Within ML-r²SCAN+rVV10 and r²SCAN, Pd2PtSe3O3 (P212121) is found to have a max. thickness-mode k² of 0.25 %.
Within ML-r²SCAN+U and HSE06, CaMnGe2O6 (P42mc) is found to have a max. thickness-mode k² of 0.66 %.
Within ML-r²SCAN and HSE06, Ba7GeW8S24 (Imm2) is found to have a max. thickness-mode k² of 0.55 %.
Sb6SnWS8 (F-43m) was studied in ML-r²SCAN, where its max. thickness-mode k² equals 0.93 %.